Machine-learning estimates, not calculations

We ran estimated HSE06 on Zn on Al's site next to interstitial Co in wurtzite AlN (space group P63mc) and found that its binding energy (Fermi energy at the conduction band edge, isolated defects minus complex) is 0.03 eV. We ran ML-predicted HSE06 on the complex formed by Si incorporated on the O sublattice and Ca incorporated on the Hf sublattice in monoclinic HfO₂ (space group P2₁/c, #14) and found that its binding energy (Ca_Hf′′ + Si_O× → (Ca_Hf–Si_O)′′, isolated defects minus complex) is 0.53 eV. We ran ML-HSE06 on the complex formed by S incorporated on the O sublattice and Ge incorporated on the Zr sublattice in monoclinic ZrO₂ and found that its binding energy (neutral defects, isolated defects minus complex) is 1.42 eV. We ran surrogate HSE06 on the complex formed by Mg incorporated on the Si sublattice and B incorporated on the C sublattice in 4H-SiC and found that its binding energy (Fermi energy at the conduction band edge, isolated defects minus complex) is -1.76 eV.